These calculated values have been blurred a little, so none is exact.

For the metastable (+4/+3) transition level below the conduction band of F on O's site next to N on O's site in ZrSiO4 (I41/amd), approximate hybrid DFT (HSE06) yields 6.02 eV.
Approximate hybrid DFT (HSE06) | Cl_O-Mg_Zr in monoclinic zirconium(IV) oxide (remark: the host may rearrange around Cl_O–Mg_Zr(+1)) | metastable (+2/+1) double donor level below the conduction band | about 4.94 eV
Approximate hybrid DFT (HSE06) puts the metastable (−3/−4) transition level below the conduction band for C_O-C_O in alpha-quartz silicon(IV) oxide (remark: C_O–C_O(-4) may not be converged) at about 1.05 eV.
Approximate hybrid DFT (HSE06) metastable (+3/+2) triple donor level below the conduction band for a N_O center in m-hafnium(IV) oxide: about 4.13 eV.
In this work, the metastable (0/−1) acceptor level below the conduction band for V_O-V_Zr in zirconium(IV) silicate (ZrSiO4) (I41/amd, No. 141) at the approximate hybrid DFT (HSE06) level is about 4.63 eV.
The approximate hybrid DFT (HSE06) data give the metastable (+1/0) donor level below the conduction band for H_i-O_i in diamond cubic elemental silicon (Fd-3m, No. 227) as about -0.35 eV.
The metastable (0/−1) acceptor level below the conduction band that approximate hybrid DFT (HSE06) assigns to Ge_Y-V_Y in cubic yttrium sesquioxide (Ia-3, No. 206) (remark: the host may rearrange around Ge_Y–v_Y(0)) is about 4.4 eV.
With exchange and correlation described by approximate hybrid DFT (HSE06), the metastable (−2/−3) triple acceptor level below the conduction band for Ga_Mg-V_Mg in rock-salt magnesium monoxide is about 0.33 eV.
Approximate hybrid DFT (HSE06) predicts the metastable (+2/+1) double donor level below the conduction band for N on O's site next to Ti on Hf's site in HfZrO4 (Pc, an ordered alloy) to be about 3.28 eV.
Question: For Sr_Hf-Ti_Hf in ordered Hf0.5Zr0.5O2 (Pc, No. 7, ordered mixed crystal) (remark: the host may rearrange around Sr_Hf–Ti_Hf(0)), what is the metastable (0/−1) acceptor level below the conduction band in approximate hybrid DFT (HSE06)? Answer: about 4.27 eV.
With exchange and correlation described by approximate hybrid DFT (HSE06), the metastable (+1/0) donor level below the conduction band for C_Ga-H_i in hexagonal gallium mononitride is about 0.97 eV.
The approximate hybrid DFT (HSE06) result for the metastable (+2/+1) double donor level below the conduction band of P_N-Ga_i in wurtzite gallium mononitride is 1.34 eV.
Checked the approximate hybrid DFT (HSE06) metastable (+3/+2) triple donor level below the conduction band for F_N-Ge_Ga in wurtzite gallium mononitride and got 1.71 eV.
The table lists the approximate hybrid DFT (HSE06) metastable (−1/−2) double acceptor level below the conduction band for Ge on Al's site next to a vacancy of N in wurtzite AlN (P63mc) as about 1.09 eV.
The approximate hybrid DFT (HSE06) prediction for the metastable (−2/−3) triple acceptor level below the conduction band of Si_N-O_i in β-trisilicon tetranitride (remark: Si_N–O_i can rearrange into a lower defect) is about 1.6 eV.
